Surrogate-model predictions for materials that may not exist (not simulated directly)

With ML-r2SCAN, we obtain for the interface between Zn and SiGe(110) an interfacial energy per unit area (γ_int) of 0.82 J m-2.
Calculations on the interface between Au and CdSe(0001) with ML-r2SCAN yield an interfacial energy per unit area (γ_int) of 0.62 J m-2.
With ML-r2SCAN, we obtain for the interface between MgPd and GaN(000-1) an interfacial energy per unit area (γ_int) of 1.52 J m-2.
With ML-r2SCAN, we obtain for the interface between PdH and BeTe(110) an interfacial energy per unit area (γ_int) of 0.06 J m-2.
Calculations on the interface between ZrIr3 and InAlAs2(110) with ML-r2SCAN yield an interfacial energy per unit area (γ_int) of 0.69 J m-2.
With ML-r2SCAN, we obtain for the interface between OsO2 and 4H-SiC(000-1) an interfacial energy per unit area (γ_int) of -3.09 J m-2.
Calculations on the interface between IrGe and AlP(001) with ML-r2SCAN yield an interfacial energy per unit area (γ_int) of 0.93 J m-2.
Calculations on Cd on GaSb(001) with ML-r2SCAN yield an interfacial energy per unit area (γ_int) of 0.43 J m-2.
With ML-r2SCAN, we obtain for HfSn on InGaAs2(110) an interfacial energy per unit area (γ_int) of 0.19 J m-2.
Calculations on the interface between V3Pt and InP(110) with ML-r2SCAN yield an interfacial energy per unit area (γ_int) of 0.75 J m-2.
With ML-r2SCAN, we obtain for the interface between Sc3CoC4 and Ge(100) an interfacial energy per unit area (γ_int) of 0.11 J m-2.
Calculations on TiTe on AlN(10-10) with ML-r2SCAN yield an interfacial energy per unit area (γ_int) of 1.52 J m-2.